titanium dioxide (TiO2) [P21/c, #14], H interstitial (H_i) by ML-HSE06 hybrid DFT (remark: further charges may be stable) => (+/0) CTL above the VBM 3.34 eV
Ca2HfTiO6 [R3, #146], O vacancy (VO) by ML-HSE06 hybrid DFT (remark: further charges may be stable) => (+/0) CTL above the VBM 4.38 eV
Ge23WN32 [R-3m, #166], N self-interstitial (N_i) by ML-HSE06 hybrid DFT (remark: further charges may be stable) => (+/0) CTL above the VBM 0.75 eV
Nb2ZrRuSn2 [I-42d, #122], Sn vacancy (VSn) by ML-r2SCAN with HSE06 band edges (remark: further charges may be stable) => (+/0) CTL above the VBM 0.48 eV